Approximate values from a learned model for known or invented materials:

We ran ML-r2SCAN on B1 Ta4 Zr9 (space group P6_3/mmc) and found that its average sound speed v_avg is 2.35 km/s.
When Al59 Cu1 Hf2 Ti2 (space group R-3m) is calculated with ML-r2SCAN, the average sound speed v_avg is 4.15 km/s.